Predictions of a model fitted to DFT for real and hypothetical materials

MgReN₃ (Cc), neutral nitrogen vacancy, N-rich by ML-r2SCAN meta-GGA -> formation energy E_f 1.74 eV
MnCO3 (Pnma), neutral O vacancy, O-rich by ML-r2SCAN meta-GGA -> formation energy E_f 4.42 eV
Pt₂Mg₃ (P3m1), neutral platinum vacancy, Pt-rich by ML-r2SCAN meta-GGA -> formation energy E_f 1.50 eV
AlZrN₂ (R3̄m), neutral nitrogen vacancy, N-rich by ML-r2SCAN meta-GGA -> formation energy E_f 3.54 eV